Estimates, from a fitted model

Columns: ML-estimated refractive index; ML-estimated atomic volume [Å³]
Cu₂ZnCl₆ 1.9 23
Pd₃CF₁₀ 1.6 13.6
Ba₆Te₅H₂S₃F₁₀ 2.0 22
CoBr₂H₁₂O₆ 1.6 10.6
SnS3O8 1.8 15.1
Br₄H₁₂MgN₂O₂ (P4₂/mnm, no. 136) 1.7 12.9
MnGeTeO₆ 1.9 11.3
HClO4 (I41/a) 1.5 12.6